Crystal	Space group	Functional	High-frequency dielectric constant ε∞
Sr4Ca2Ta6O21	Cc	ML-r2SCANh	4.13